Machine-learning estimates, not calculations

We ran surrogate r2SCAN+rVV10 on Fm-3m ThN(100) on P-1 Nb2Se9(001) (remark: this method failed a lab check: work of separation) and found that its work of separation is 2.04 J/m2.

When ZrRu(111) (Pm3̄m) deposited on Ni₂Ge(100) (Pnma) is calculated with surrogate r2SCAN+rVV10, the work of separation is 4.03 J/m2.

We ran surrogate r2SCAN+rVV10 on ScB₂(0001) (P6/mmm) deposited on Th(111) (Fm3̄m) and found that its work of separation is 4.82 J/m2.

When GaN(110) (F4̄3m) deposited on SrF₂(110) (Fm3̄m) is calculated with surrogate r2SCAN+rVV10, the work of separation is 0.77 J/m2.

We ran surrogate r2SCAN+rVV10 on Nb₃Si₂(110) (P4/mbm) deposited on PtSn(101̄1) (P6₃/mmc) and found that its work of separation is 3.74 J/m2.

When Pnma Sn2S3(001) on P2/c InTaO4(010) is calculated with surrogate r2SCAN+rVV10, the work of separation is 0.45 J/m2.

When Si₃N₄(101̄0) (P31c) deposited on GaP(110) (F4̄3m) is calculated with surrogate r2SCAN+rVV10, the work of separation is 1.9 J/m2.

When La₂O₃(011̄1) (P3̄m1) deposited on InSe(0001) (P6₃/mmc) is calculated with surrogate r2SCAN+rVV10, the work of separation is 0.37 J/m2.